Machine-learning estimates for real and hypothetical materials (not calculations):

Formula & Symmetry & Method & Remark & Result \\
\hline
Ge21In15Te39Se25 glass & - & ML-r2SCAN+rVV10 & a learned potential made the glass & density ρ 5.3 g cm⁻³ \\
ZrCr2 deposited on Cd2SeTe (001) & - & ML-r2SCAN & - & interface energy E_int 0.0 J/m2 \\
Sc8TmSe4 & I4/m & ML-r2SCAN & - & compression modulus 68 GPa \\
IrCo15In6Zn3 & #9 & ML-r2SCAN & - & compression modulus 140 GPa \\